Estimates, from a fitted model

For each compound: ML-estimated refractive index; ML-estimated formation energy [eV/atom]; ML-estimated Young's modulus E [GPa]
Ca3Ti3Ga2O12 2.1, -3.13, 216
Er0.7Y0.3Cl3O12 1.6, -0.68, 33.8
Cu0.75Ag0.25I 2.3, -0.34, 32.8
ErCuW5BrO15 2.3, -2.23, 120
Sr3Zn6Au5O16F (P63/m) 2.1, -1.46, 97
NaAg3Se2 2.8, -0.42, 35.0
Tl2GeAs2Se5 3.4, -0.27, 29.8
CsAlH2CO5 1.6, -2.05, 50.0
Mg2H8S3N2O12 (P213) 1.6, -1.45, 60
AgBSe2 2.7, -0.17, 54
K2CaP2O6 1.6, -2.80, 73
Rb3ScS3 1.9, -1.68, 26.1
SrCsSb 2.8, -0.92, 21.3
CsLaPd2O6 2.7, -1.56, 141
K2AsF7 1.3, -2.70, 23.7
hexagonal H1.84F0.16 (P63/mmc) 1.2, -0.09, 4.41
Zn0.38Sr0.062Ca0.248Ba0.31F2 1.5, -3.62, 72
cubic K2Co2Se3O12 (P213) 1.7, -1.24, 54
ZnV2O2F8 1.6, -2.71, 45.1
Er2TiS2F6 2.0, -3.48, 90
BeFeSi2HO7 1.7, -2.54, 154
Rb2Ni2Mo3O12 1.8, -1.94, 52
Rb3ZnCl5 1.6, -2.07, 19.4
BaZn(CO3)2 1.7, -2.12, 77
Rb2MgCr2H4O10 1.8, -1.74, 42.5
Na2Al2Ge4WO15 1.7, -2.33, 99
SrTiF6 (P2/c) 1.5, -3.83, 71
K3CoCl5 1.6, -1.87, 21.9
CdTi2ZnO6 2.3, -2.61, 171
monoclinic K2Cs2SeO5 (P21) 1.6, -1.70, 31.1
Cu(HS)2 2.3, -0.22, 38.4
Mg2Ru0.12Ir0.88O4 2.0, -2.14, 176